Values estimated by a neural network for known or invented materials (not first-principles results):

[ML-r2SCAN+rVV10] amorphous Ge53Te24La15Nb8 oxide (remark: a learned potential made the glass): density = 4.88 g cm⁻³
[ML-DFT (r2SCAN)] amorphous Cu0.78Ge0.22 (remark: a learned potential made the glass): density = 8.22 g cm⁻³
[ML-r2SCAN+rVV10] amorphous Ti0.15Se0.85 (remark: a learned potential made the glass): density = 4.24 g cm⁻³
[ML-DFT (r2SCAN)] amorphous Zr0.83Cu0.17 (remark: a learned potential made the glass): density = 6.77 g cm⁻³
[ML-r2SCAN+rVV10] amorphous Ba0.61As0.12Sb0.09Se0.18 (remark: a learned potential made the glass): density = 5.03 g cm⁻³
[ML-r2SCAN+rVV10] amorphous Hf93Co7 oxide (remark: a learned potential made the glass): density = 9.38 g cm⁻³
[ML-r2SCAN+rVV10] amorphous Si0.12Sb0.15Te0.39Se0.34 (remark: a learned potential made the glass): density = 4.86 g cm⁻³
[ML-r2SCAN+rVV10] amorphous silicon boron titanium oxynitride (B/(Si+B+Ti) = 0.18, Ti/(Si+B+Ti) = 0.08, N/(N+O) = 0.35) (remark: a learned potential made the glass): density = 2.57 g cm⁻³
[ML-r2SCAN+rVV10] amorphous Si0.59K0.24P0.11B0.06O1.67 (remark: a learned potential made the glass): density = 2.23 g cm⁻³
[ML-DFT (r2SCAN)] amorphous Fe0.51Hf0.2Ti0.08P0.21 (remark: a learned potential made the glass): density = 8.83 g cm⁻³
[ML-r2SCAN+rVV10] amorphous La0.58Sr0.26Hf0.11Ba0.05O1.4 (remark: a learned potential made the glass): density = 6.03 g cm⁻³
[ML-r2SCAN+rVV10] amorphous Lu0.8Zr0.18Nb0.02O1.61 (remark: a learned potential made the glass): density = 8.51 g cm⁻³
[ML-r2SCAN+rVV10] amorphous zirconium lanthanum oxynitride (La/(Zr+La) = 0.05, N/(N+O) = 0.69) (remark: a learned potential made the glass): density = 5.60 g cm⁻³
[ML-r2SCAN+rVV10] amorphous Zr0.21Si0.29Se0.5 (remark: a learned potential made the glass): density = 4.14 g cm⁻³
[ML-r2SCAN+rVV10] amorphous hafnium lanthanum oxynitride (La/(Hf+La) = 0.18, N/(N+O) = 0.32) (remark: a learned potential made the glass): density = 9.12 g cm⁻³
[ML-r2SCAN+rVV10] amorphous Ga0.26Ge0.03Te0.47Se0.24 (remark: a learned potential made the glass): density = 5.18 g cm⁻³
[ML-DFT (r2SCAN)] amorphous Co56Fe32B4P8 (remark: a learned potential made the glass): density = 8.04 g cm⁻³
[ML-r2SCAN+rVV10] amorphous Sr0.47Sb0.13Se0.15S0.25 (remark: a learned potential made the glass): density = 4.48 g cm⁻³
[ML-r2SCAN+rVV10] amorphous Sn0.89Si0.11O2 (remark: a learned potential made the glass): density = 6.10 g cm⁻³
[ML-r2SCAN+rVV10] amorphous In75Zn18Sn7 oxide (remark: a learned potential made the glass): density = 6.72 g cm⁻³
[ML-r2SCAN+rVV10] amorphous Hf0.71Al0.15Sr0.11Ti0.03O1.81 (remark: a learned potential made the glass): density = 7.97 g cm⁻³
[ML-r2SCAN+rVV10] amorphous Sn0.07Ge0.42P0.1Te0.41 (remark: a learned potential made the glass): density = 5.41 g cm⁻³
[ML-r2SCAN+rVV10] amorphous Al83Cu10Sr7 oxynitride with 17% N (remark: a learned potential made the glass): density = 3.43 g cm⁻³
[ML-DFT (r2SCAN)] amorphous Ni0.86Sc0.06P0.08 (remark: a learned potential made the glass): density = 8.20 g cm⁻³